Surrogate-model predictions for possibly hypothetical materials (not simulated directly)

[ML-r2SCAN+rVV10 with HSE06 band edges] rhombohedral trifluoride-type AlF3(01−12)/Ca(111) interface: n-SBH = 2.22 eV
[ML-r2SCAN+rVV10 with HSE06 band edges] wolframite-type MgWO4(010)/RuAl(110) interface: n-SBH = 0.68 eV
[ML-r2SCAN+rVV10 with HSE06 band edges] Ni(001) on LiTaO3(11−20) (lithium niobate structure): n-SBH = 1.52 eV
[ML-r2SCAN+rVV10 with HSE06 band edges] Pd(001) on GeO2(101) (rutile structure): n-SBH = 1.02 eV